crystal  space group  system  functional  result
PbBi2Si3O9(TeO3)  P213, No. 198  -  ML-r²SCAN  α_h 7.7
(110) Mg3Fe2O7 surface  Cmc21, No. 36  from the bulk band edges  ML-HSE06  CBM depth below vacuum 5.39 eV
RbH3PO3F  P21/c, No. 14  -  ML-r²SCAN  predicted ∂E_g/∂(ln V) -3.88 eV
(111) YScS surface  Pmmn, No. 59  -  ML-r²SCAN  scalar surface stress ½ Tr f (positive if tensile) 0.85 N/m
Sc5SiN6  C2/m  -  ML-r²SCAN  average interband ε₂ between 800 and 2500 nm 3.4
SnTa(PO4)3  R3c  at 300 K  ML-r²SCAN  percentage contribution of tunneling to thermal conductivity 44.2
Ag2TiAl  Fm-3m  -  ML-r²SCAN  imaginary dielectric function ε_2 (interband only) at 0.5 eV 16.1
BeGeO3  R-3c, No. 167  -  ML-r²SCAN  hydrostatic pressure coefficient of the energy gap 58 meV/GPa